## a-SiBAlO<sub>x</sub>N<sub>y</sub> (Si:B:Al = 63:22:15, O:N = 62:38)
ML-r²SCAN+rVV10 results
remark: a learned potential made the glass
mass density ρ<sub>m</sub>: 2.5 g/cc

## BaAg<sub>3</sub>Al<sub>2</sub> (Pmn2<sub>1</sub>)
ML-DFT-r2SCAN results
formation enthalpy: -0.2 eV per atom

## Ra5Sb3F (I4/mcm), Ra migration by the vacancy mechanism, charge: 2, path: the easiest
ML-r²SCAN+rVV10 on a learned potential's paths results
migration energy ΔE<sub>m</sub>: 0.7 eV

## Cu2TeS (Cm), (010) surface
ML-DFT-r2SCAN results
meta-GGA (r2SCAN) adsorption energy for *H: -0.2 eV

## Zr<sub>2</sub>SN(110) surface (P4/mmm)
an ML model of the study of adsorption in HSE06+D4 (starting from r²SCAN's structures) results
E<sub>ads</sub> of CO (HSE06+D4): -1.6 eV

## Ca<sub>2</sub>Ti<sub>3</sub>Zn<sub>3</sub>Co<sub>2</sub>Pt<sub>3</sub> (Cmcm)
ML-DFT-r2SCAN results
plasma energy: 2.3 eV

## dizirconium silicide (001) [I4/mcm] on a SrTl(110) [Pm-3m] substrate
ML-r²SCAN+rVV10 results
remark: this method failed a lab check
ideal work of separation: 2.1 J m⁻²

## Mg(0001) on HfSi(111) (FeB structure)
ML-r²SCAN+rVV10 results
remark: this method failed a lab check
ideal work of separation: 1.8 J m⁻²

## Cs<sub>3</sub>Fe<sub>2</sub>AuAl<sub>2</sub>H<sub>12</sub> (P-1)
ML-r²SCAN+rVV10 results
electron effective mass: 2.3 mₑ

## KZn2(BO3)Br2 (R32)
ML-DFT-r2SCAN results
electronic dielectric constant: 2.5

## a-Zn<sub>0.36</sub>In<sub>0.29</sub>Al<sub>0.2</sub>Ga<sub>0.15</sub>O<sub>1.32</sub>
ML-r²SCAN+rVV10 results
remark: a learned potential made the glass
mass density ρ<sub>m</sub>: 5.5 g/cc

## Cs18Y2Mg3Sc2Br36 (Fmmm)
ML-r²SCAN+rVV10 results
remark: without LO-TO splitting
highest-frequency Γ mode without LO–TO splitting: 276 cm^-1